Estimates for ideal, clean interfaces

HoRh(110)/V(110) was studied in estimated r2SCAN+rVV10, where its W_sep equals 3.76 J m-2.